ML estimates for possibly hypothetical materials.

When the Ca4Hf3O10(100) surface (Pbca, #61) is calculated with ML-r²SCAN, the ionization potential is 5.89 eV.

When HfSn on SiGe(110) is calculated with ML-r²SCAN, the interface energy is 0.36 J/m².

When CsRbCa2Bi2 (P4mm) is calculated with ML-r2SCAN+rVV10, the energy of formation is -0.89 eV per atom.

When a PbLa gate on a-ZrO2 is calculated with ML-r²SCAN (remark: a learned potential made the glass; this method failed a lab check), the effective work function is 3.57 eV.

We ran ML-r2SCAN+rVV10 with HSE06 band edges on R-3m RbNdO2(0001) on F-43m CdTe(111)B (remark: 4f levels left out) and found that its valence offset (film less substrate) is -0.53 eV.

We ran ML-r²SCAN on B4Cl2Zr5 (R-3c, #167) and found that its estimated band gap is 0.00 eV.

We ran ML-r²SCAN on the (131) surface of Sc6RuGa5 (Cmmm) and found that its surface energy is 1.44 J/m².

When orthorhombic OsAs2(010) deposited on TiSi2(111) (Fddd) is calculated with ML-r2SCAN+rVV10 (remark: this method failed a lab check), the work of separation is 2.08 J/m².

When KTa0.5Nb0.5O3/BaTiO3 on NdScO3(001) is calculated with an ML model of a dielectric-dependent hybrid + SOC (remark: this method failed a lab check), the hole barrier from the first layer into the second is -0.21 eV.

We ran ML-r²SCAN on amorphous B29N34H22Si15 at 2.786 g/cm³ (remark: a learned potential made the glass) and found that its static dielectric constant is 9.2.

When Ag13Te (Cmcm, #63) is calculated with ML-r2SCAN+rVV10, the bulk modulus is 98 GPa.

We ran ML-r²SCAN on Mo2Pd3Rh (Pmm2, #25) and found that its shear modulus is 111 GPa.

We ran ML-r²SCAN on Ga2GeN4Sr (P-42m, #111) (temperature: 300) and found that its mean lattice thermal conductivity with one isotope of each element at 300 K by the Boltzmann equation in r2SCAN is 18.1 W/(m K).

We ran ML-r²SCAN on SiTa5 (Cmmm, #65) and found that its bulk modulus is 206 GPa.

We ran ML-r2SCAN+rVV10 on amorphous Ti0.62W0.25Al0.13O2.185 (remark: a learned potential made the glass) and found that its Young's modulus is 85 GPa.

We ran ML-r²SCAN on amorphous B52Ta48 (remark: a learned potential made the glass) and found that its density is 12.96 g/cm³.